# Output of a DFT surrogate for real and hypothetical materials

ML-r2SCAN gives Hf2GeO2 in P-1 a rigidity modulus of 74 GPa.

an ML model of a learned potential gives amorphous Si0.58Y0.38Sc0.04O1.79 a specific mass of 3.48 g/cm3.

ML-r²SCAN+rVV10 gives the rock salt-type MgO(110)–Sc(0001) interface (remark: this method failed a lab check) a reversible work per unit area to separate the interface into two free surfaces of 2.48 J/m^2.

ML-rev-vdW-DF2 predicts that SrPtIn5 in P4/mmm has an estimated E_gap of 0.00 eV.